# Learned estimates of DFT results for real and hypothetical materials

1. amorphous phosphorus lutetium oxide (Lu/(P+Lu) = 0.21): ML-r²SCAN (remark: a learned potential made the glass) εs 5.68